ML estimates for materials that may not exist (not calculations):

* (1 1 0) MgB2O4 surface (No. 74): ML-r2SCAN+rVV10 ionization energy 6.57 eV
* In (I4/mmm), dilute Sn solute: ML-DFT (r2SCAN) impurity solution energy relative to its pure element 0.41 eV
* a-Pb0.6Hf0.4O2–4H-SiC interface: ML-r2SCAN with hybrid band edges (remark: a learned potential made the glass; this method failed a lab check) conduction band discontinuity (insulator relative to the semiconductor) -0.50 eV
* β-(InxGa1−x)2O3 (x = 0.125)/β-AlInxGa1−xO3 (x = 0.5) heterojunction on β-Al0.75Ga1.25O3(−201): an ML model of a dielectric-dependent hybrid+SOC (remark: this method failed a lab check) CBO (second layer − the first layer) 0.30 eV